glassy Ge-Te-S-Se (23 at.% Te, 23 at.% S and 16 at.% Se, balance Ge) by ML-r2SCAN with HSE06's shift (remark: a learned potential made the glass; this method failed a lab check) → predicted optical band gap (Tauc) 0.92 eV
amorphous Ge6Te55Se39 by ML-r2SCAN with HSE06's shift (remark: a learned potential made the glass; this method failed a lab check) → predicted optical band gap (Tauc) 0.72 eV